Estimates for ideal, clean interfaces

surrogate r2SCAN+rVV10 run on cubic YSb (100) deposited on cubic CaS (100) (remark: this method failed a lab check: work of separation) finished: work of separation W_sep = 0.4 J m⁻²
surrogate r2SCAN+rVV10 run on tetragonal ZrS (001) deposited on tetragonal Mo₅Ge₃ (110) finished: work of separation W_sep = 1.92 J m⁻²
surrogate r2SCAN+rVV10 run on rhombohedral CaCN₂ (112̄0) deposited on orthorhombic Ba₃P₄ (010) finished: work of separation W_sep = 0.89 J m⁻²
surrogate r2SCAN+rVV10 run on Fm-3m LaS(100) on Fm-3m TaC(100) finished: work of separation W_sep = 1.28 J m⁻²
surrogate r2SCAN+rVV10 run on P21/m HfTe3(001) on Pbca PdSe2(001) (remark: this method failed a lab check: work of separation) finished: work of separation W_sep = 0.35 J m⁻²
surrogate r2SCAN+rVV10 run on cubic Nb (100) deposited on tetragonal TiAl₃ (112) finished: work of separation W_sep = 3.35 J m⁻²
surrogate r2SCAN+rVV10 run on cubic VRh₃ (100) deposited on hexagonal Re (101̄0) finished: work of separation W_sep = 5.82 J m⁻²
surrogate r2SCAN+rVV10 run on hexagonal Nb₅N₆ (0001) deposited on hexagonal NbSe₂ (0001) finished: work of separation W_sep = 2.16 J m⁻²
surrogate r2SCAN+rVV10 run on tetragonal TiAl₃ (001) deposited on cubic Fe₃Si (110) finished: work of separation W_sep = 3.73 J m⁻²
surrogate r2SCAN+rVV10 run on orthorhombic Bi₂S₃ (100) deposited on cubic VFeSb (110) finished: work of separation W_sep = 1.45 J m⁻²
surrogate r2SCAN+rVV10 run on orthorhombic LaFeO₃ (100) deposited on tetragonal BaTiO₃ (110) finished: work of separation W_sep = 2.86 J m⁻²
surrogate r2SCAN+rVV10 run on trigonal Sc₂C (0001) deposited on rhombohedral Ba₃Nb₂O₈ (0001) (remark: this method failed a lab check: work of separation) finished: work of separation W_sep = 0.63 J m⁻²
surrogate r2SCAN+rVV10 run on cubic V₃Sb (111) deposited on cubic Ti₃InN (111) finished: work of separation W_sep = 3.59 J m⁻²
surrogate r2SCAN+rVV10 run on cubic ScAl₃ (110) deposited on orthorhombic NdScO₃ (100) (remark: this method failed a lab check: work of separation) finished: work of separation W_sep = 2.04 J m⁻²
surrogate r2SCAN+rVV10 run on orthorhombic SiSe₂ (100) deposited on trigonal Er₂O₂Se (011̄1) finished: work of separation W_sep = 0.23 J m⁻²
surrogate r2SCAN+rVV10 run on orthorhombic CrB₄ (101) deposited on cubic LuIr₂ (110) finished: work of separation W_sep = 3.87 J m⁻²
surrogate r2SCAN+rVV10 run on tetragonal NbRu (110) deposited on cubic VN (100) finished: work of separation W_sep = 3.05 J m⁻²
surrogate r2SCAN+rVV10 run on Fm-3m Rh(100) on I4/mmm Ba2ZrS4(101) (remark: this method failed a lab check: work of separation) finished: work of separation W_sep = 1.9 J m⁻²
surrogate r2SCAN+rVV10 run on P63/mmc Ta3AlC2(0001) on I4/mmm Pr2O2Te(103) (remark: this method failed a lab check: work of separation) finished: work of separation W_sep = 1.94 J m⁻²
surrogate r2SCAN+rVV10 run on cubic TbZn (110) deposited on rhombohedral RbDyO₂ (0001) (remark: this method failed a lab check: work of separation) finished: work of separation W_sep = 0.33 J m⁻²
surrogate r2SCAN+rVV10 run on rhombohedral LiPb (112̄0) deposited on rhombohedral AlF₃ (112̄0) (remark: this method failed a lab check: work of separation) finished: work of separation W_sep = 0.72 J m⁻²
surrogate r2SCAN+rVV10 run on cubic ZnS (110) deposited on cubic RbF (100) finished: work of separation W_sep = 0.24 J m⁻²
surrogate r2SCAN+rVV10 run on Pnma Pt3Ge2(100) on Pm-3n Mo3Ga(110) finished: work of separation W_sep = 4.06 J m⁻²
surrogate r2SCAN+rVV10 run on tetragonal Y₂BiO₂ (103) deposited on hexagonal WB₂ (0001) finished: work of separation W_sep = 2.38 J m⁻²
surrogate r2SCAN+rVV10 run on tetragonal TaTe₄ (110) deposited on W (110) [Im3̄m] finished: work of separation W_sep = 2.02 J m⁻²
surrogate r2SCAN+rVV10 run on La (001) on top of LiAlO₂ (100) (remark: this method failed a lab check: a work of adhesion's change between two substrates) finished: work of separation W_sep = 0.46 J m⁻²
surrogate r2SCAN+rVV10 run on orthorhombic ZrSi (111) deposited on tetragonal LaOBr (001) (remark: this method failed a lab check: work of separation) finished: work of separation W_sep = 0.47 J m⁻²
surrogate r2SCAN+rVV10 run on cubic KI (100) deposited on cubic RbF (100) finished: work of separation W_sep = 0.19 J m⁻²
surrogate r2SCAN+rVV10 run on cubic ScPt₃ (110) deposited on monoclinic LaTaO₄ (100) (remark: this method failed a lab check: work of separation) finished: work of separation W_sep = 1.87 J m⁻²
surrogate r2SCAN+rVV10 run on tetragonal NbRu (101) deposited on orthorhombic SrZnO₂ (001) (remark: this method failed a lab check: work of separation) finished: work of separation W_sep = 2.45 J m⁻²
surrogate r2SCAN+rVV10 run on Mg (0001) on top of HfSi (111) (remark: this method has passed no lab check, and failed one on pairs that react) finished: work of separation W_sep = 1.86 J m⁻²
surrogate r2SCAN+rVV10 run on cubic CsBr (110) deposited on rhombohedral Ba₃W₂O₉ (011̄2) finished: work of separation W_sep = 0.49 J m⁻²